README: all listed values are machine-learned estimates of what the stated method would give and should not be cited as calculations or measurements. Some random noise has been added.

Property: interfacial segregation energy; system: interstitial nickel at the interface that SiGe(110) forms with Nb<sub>3</sub>Rh (relaxed from COD 1538197) (remark: an idealized interface); ML-r2SCAN value: -2.68 eV.
For the AlV complex in elemental silicon-I with an extra carbon atom between lattice sites attached, we find the ML-HSE06 interstitial binding energy (relative to the existing neutral cluster and a distant neutral interstitial, positive if bound) to be about 5.5 eV.
If you need the segregation energy (negative when the best interface site is more stable than a site inside the semiconductor) for an interface between ZrCu<sub>5</sub> (relaxed from COD 1524372) and Si(111) containing sulfur on a host lattice site (remark: an idealized interface), ML-r2SCAN gives -1.91 eV.
Property: dopant segregation energy; system: substitutional tin at the junction of amorphous Dy<sub>2</sub>O<sub>3</sub> and SiGe(001) (remark: an idealized interface; a learned potential made the glass); ML-r2SCAN value: -0.36 eV.
Estimated relaxed interfacial work of separation for the interface between Cd(0001) and B-ended AlB<sub>2</sub>(0001) (aluminium diboride type) containing an amount of carbon equivalent to 1/4 ML (remark: this method has passed no lab check, and failed one on pairs that react) (ML-r²SCAN+rVV10): 0.9 J m-2.
Turning to Mo(110) deposited over 3.2 hydrogen atoms per square nanometre on LiF(001) (rock salt type) (remark: not checked against measurements), the ML-r2SCAN relaxed work of adhesion amounts to about 0.0 J m-2.
According to ML-r²SCAN+rVV10, the relaxed adhesion energy (work per area to split the interface, minimized over which surface keeps the impurity) for the Ag(111)/ZrN(001) (rock salt type) boundary decorated with sulfur at a dose of 5.7e14 cm^-2 (remark: this method has passed no lab check, and failed one on pairs that react) equals 1.4 J m-2.
What does ML-HSE06 give for the pairing energy (> 0 is attractive) for neutral defects of the titanium-platinum pair (Ti_Mo–Pt_Mo) in 2H-MoS2 (P63/mmc, #194)? 0.80 eV.
The work of separation (relaxed separated slabs minus the joined interface, per unit area, with the impurity on its preferred side) for the Pt(001)/BiOCl(001) (matlockite type) interface with 1.2e15 atoms/cm² of oxygen (remark: not checked against measurements), according to ML-r2SCAN, is 0.1 J m-2.
